At the ML-r2SCAN level, a Mo₃Re electrode on HfSiO₄, with 4.5 interfacial O atoms per nm² (remark: a learned potential made the glass) shows a work of separation W_sep without relaxation of 1.72 J/m^2.